A fitted model's guesses for possibly hypothetical materials.

When CdMnGeO4 (space group P4122) is calculated with ML-r²SCAN, quasi-harmonic to first order, the mean linear thermal expansion at 300 K by r2SCAN is 8 10⁻⁶/K.